Estimated by a model fitted to DFT

When a tetragonal Ir3Si(110)/hexagonal NiAs(10-11) stack is calculated with estimated r²SCAN+rVV10, the work of separation per unit area is 3.76 J/m^2.

We ran estimated r²SCAN+rVV10 on a hexagonal NaO(0001)/6H SiC(0001)A stack and found that its work of separation per unit area is 2.02 J/m^2.

When Hf(0001) on LiNbO3(11−20) (lithium niobate structure) is calculated with estimated r²SCAN+rVV10 (remark: this method failed a lab check: a work of adhesion's change between two substrates), the interface separation energy is 2.78 J/m^2.

We ran estimated r²SCAN+rVV10 on Ni(001) bonded to thortveitite-structured Y2Si2O7(111) (remark: this method failed a lab check: a work of adhesion's change between two substrates) and found that its interface separation energy is 1.22 J/m^2.

We ran estimated r²SCAN+rVV10 on a L12 ScRh3(100)/trigonal Tm2O2S(0001) stack (remark: this method failed a lab check: work of separation) and found that its work of separation per unit area is 2.21 J/m^2.

When Re(0001) bonded to HfO2(210) (polar orthorhombic hafnia type) is calculated with estimated r²SCAN+rVV10 (remark: this method failed a lab check: a work of adhesion's change between two substrates), the interface separation energy is 1.76 J/m^2.

We ran estimated r²SCAN+rVV10 on Pa-3 RuTe2(110) on Fd-3m Si(110) and found that its work of separation per unit area is 1.98 J/m^2.

We ran estimated r²SCAN+rVV10 on a rhombohedral La4Ti3O12(10-14)/monoclinic ZrSe3(001) stack and found that its work of separation per unit area is 0.37 J/m^2.

We ran estimated r²SCAN+rVV10 on a tetragonal WB(001)/tetragonal BaNb4O6(001) stack and found that its work of separation per unit area is 1.64 J/m^2.

We ran estimated r²SCAN+rVV10 on a L21 Co2MnAl(110)/hexagonal Ta4AlC3(0001) stack and found that its work of separation per unit area is 4.67 J/m^2.

We ran estimated r²SCAN+rVV10 on a body-centered tetragonal In(001)/orthorhombic YCuS2(100) stack (remark: this method failed a lab check: work of separation) and found that its work of separation per unit area is 0.48 J/m^2.

We ran estimated r²SCAN+rVV10 on a tetragonal Sn(101)/trigonal AgScSe2(10-10) stack (remark: this method failed a lab check: work of separation) and found that its work of separation per unit area is 0.77 J/m^2.

We ran estimated r²SCAN+rVV10 on Cu(111) bonded to Fe2P-structured Pd2Si(11−21) (remark: this method has passed no lab check, and failed one on pairs that react) and found that its interface separation energy is 2.85 J/m^2.

When Al3Sc(111) bonded to In2O3(11−20) (corundum type) is calculated with estimated r²SCAN+rVV10 (remark: this method failed a lab check: a work of adhesion's change between two substrates), the interface separation energy is 2.31 J/m^2.

When a bcc V(100)/D0a TaNi3(001) stack is calculated with estimated r²SCAN+rVV10, the work of separation per unit area is 4.6 J/m^2.

When a C15 ZrW2(100)/cubic ZnSe(100) stack is calculated with estimated r²SCAN+rVV10 (remark: this method failed a lab check: work of separation), the work of separation per unit area is 3.38 J/m^2.